Estimated by a model fitted to DFT

{"compound": "zircon-type ZrSiO4", "system": "Se–B complex (SeO–BZr)", "method": "estimated DFT-HSE06", "remark": "shallow levels aren't counted", "transition level ε(-3/-2) measured from the VBM [eV]": 6.17}
{"compound": "rhombohedral LaAlO3", "space_group": "R-3c", "system": "W–Sr complex (WAl–SrLa)", "method": "surrogate DFT-HSE06", "pairing energy (positive = bound) for Sr_La^-1 + W_Al^+3 ⇌ (Sr_La–W_Al)^+2 [eV]": 0.51}
{"compound": "ZnTe", "system": "I–vacancy pair moving on the Te sublattice, 2+ charge state", "method": "ML-predicted DFT-r2SCAN", "migration barrier [eV]": 1.74}
{"compound": "Cu2O", "space_group": "Pn-3m", "system": "Ag on Cu's site next to interstitial Cl", "method": "ML-estimated DFT-HSE06", "remark": "shallow levels aren't counted", "transition level ε(0/+1) measured from the VBM [eV]": 0.58}
{"compound": "HfO2", "space_group": "Pca2_1", "system": "W–Ba complex (WHf–BaHf)", "method": "surrogate DFT-HSE06", "pairing energy (positive = bound) for Fermi level at the host's own trapped hole's level [eV]": -0.13}
{"compound": "corundum (Al2O3)", "system": "Sn–As complex (SnAl–AsAl)", "method": "surrogate DFT-HSE06", "remark": "shallow levels aren't counted", "transition level ε(+2/+3) measured from the VBM [eV]": 3.27}
{"compound": "HfZrO4", "space_group": "Pc", "system": "Sr–C complex (SrZr–CO), an ordered alloy", "method": "estimated DFT-HSE06", "remark": "shallow levels aren't counted", "transition level ε(-4/-2) measured from the VBM [eV]": 3.9}
{"compound": "diamond cubic Si", "space_group": "Fd-3m", "system": "I on Si's site next to Sb on Si's site", "method": "ML-predicted DFT-HSE06", "remark": "shallow levels aren't counted", "transition level ε(0/+1) measured from the VBM [eV]": 0.87}